BaAgSb(101̄2)/SrNb₂O₆(010) interface, fit 2 by ML-r2SCAN+rVV10 (remark: this method failed a lab check) => interface separation energy 0.83 J/m²
PdCoO₂(011̄2)/BiSe₂(101̄) interface by ML-r2SCAN+rVV10 (remark: this method failed a lab check) => interface separation energy 1.01 J/m²